Estimates, from a fitted model

"MgN","ML-estimated incompressibility","100 gigapascals"

The room-temperature ML-estimated volume modulus of CaSb is 46.8 GPa.

The room-temperature ML-estimated bulk modulus K of BaCa2Se3 comes to 46.8 GPa.

pretty sure the ML-estimated incompressibility of Ba3Nb2O12Sm2Sr is 149 gigapascals